Estimates, from a fitted model

Columns: ML-estimated Debye θ [K]; ML-estimated linear thermal expansion coefficient [10⁻⁶/K]
P4/nmm Pt₄B = 226, 7.6
Fd-3m Hf₄Ir₂As = 231, 7.8
NiAsO₃ = 433, 11
Sr₅In₄Bi₅ = 147, 19
K₃P₇ = 222, 32
MnH₆Na₆N₂O₄ = 357, 22
Pr₂Tl = 166, 14
Sr₂CoIrO₆ = 331, 11
Rb₃ZnNCl₄O₃ = 174, 35
CaSb₄Rh = 241, 13
Sn₃Ge₂Te₆ = 154, 16
La₁₁Pd₄Sb₉ = 220, 13
CsNi₂S₂ = 198, 27
Rb2DyH5 = 236, 23
Nb₀.₁₁Zr₀.₈₉ = 214, 8
BaS₁.₈₅Se₀.₁₅ = 209, 16
HfMoTiMnS = 358, 9
Nb4GeMo = 392, 7.5
Ba₃VBS₆ = 235, 15
Ni₈Ge₄₁ = 336, 15
Ba3Rh2Al2 = 137, 18
Ir₀.₉Nb₀.₁ = 392, 6.5
MnBIr = 388, 10
Ir0.9Sb0.798Ga0.042Se = 297, 7.8